Machine-learning estimates, not calculations

monoclinic NbSe3(001) grown on cubic Au(110)
functional: ML-estimated r²SCAN+rVV10
work of separation: 1.11 J/m²

hexagonal Mo2GaC(0001) grown on cubic HfB12(100)
functional: ML-estimated r²SCAN+rVV10
work of separation: 5.21 J/m²